Estimated by a model fitted to DFT

compound & method & work of separation [J/m²] \\
\hline
Pnma Nb2C(100) on Im-3m Na(100) & surrogate r2SCAN+rVV10 & 1.2 \\